- interface between Cu(111) and Y$_{2}$SiO$_{5}$(001): ML-r2SCAN+rVV10 with HSE06 band edges φ$_{Bn}$ 3.39 eV
- RbKZnPb in Amm2, orthorhombic, point defect Ba$_{\mathrm{Pb}}$: ML-r2SCAN+rVV10 with HSE06 band edges (remark: further charges may be stable) ε(0/+1) − E$_{v}$ 0.34 eV